# Values estimated by a neural network for real and hypothetical materials

With ML-r2SCAN, we obtain for Ga₂S₃ (C2/m, monoclinic) a dE_g/dP of 13 meV/GPa.